Learned estimates of DFT results for known or invented materials (not first-principles results):

| Crystal | Symmetry | Case | Theory | Remark | Result |
|---|---|---|---|---|---|
| orthorhombic AsCl4Sb3Te4 | No. 19 | - | ML-r2SCAN | - | r2SCAN gap without the coupling 1.09 eV |
| hexagonal Y-Pd-Ga-Fe compound Y3PdGa3Fe2 | No. 189 | - | ML-r2SCAN | - | resistivity times mean free path along worst axis 30.9 ×10⁻¹⁶ Ω m² |
| CaLaCrTiO6 | Pc | - | ML-r2SCAN+U and HSE06 | - | largest longitudinal d 1.7 pC/N |
| hexagonal BaN7Si4Yb | No. 186 | - | ML-r2SCAN | - | electron mass (in the ab plane) 14.0 m_e |
| monoclinic rubidium barium uranium oxide (Rb3Ba2UO6) | No. 12 | - | ML-r2SCAN+U | - | distance to the next conduction band of its spin 0.06 eV |
| orthorhombic neodymium iridium oxide (Nd3IrO7) | No. 63 | - | ML-r2SCAN | 4f levels left out | estimated least direct gap slope with log volume 0.62 eV |
| monoclinic Ca2P3SbSn2 | No. 5 | - | ML-r2SCAN and r2SCAN+rVV10 | - | electronic polarisability 39.6 Å³ per formula unit |
| Cu(001) on LiTaO3(10−10) (lithium niobate structure) | - | - | ML-r2SCAN+rVV10 | - | spacing 1.68 Å |
| Cu2CdSiTe2S2 | Fmm2 | Br on S's site, in the growth that favours it most | ML-r2SCAN with HSE06 band edges | further charges may be stable | formation energy with Fermi level at valence band top (charge 0) 1.51 eV |
| orthorhombic Ga2S5Si | No. 36 | - | ML-r2SCAN+rVV10 and r2SCAN | - | largest clamped film e31f 0.203 C/m² |
| hexagonal praseodymium rhenium carbide (Pr12Re5C15) | No. 189 | - | ML-r2SCAN | - | elastic constant (C11) 217 GPa |
| NaInPu2S4 | Cmcm | - | ML-r2SCAN | - | spin polarisation at Fermi level 100 % |